Predictions of a model fitted to DFT for real and hypothetical materials

La-doped W at 700 K by ML-r2SCAN → grain boundary segregation free energy -2.70 eV
Te-doped Ir at 900 K by ML-r2SCAN → grain boundary segregation free energy -1.29 eV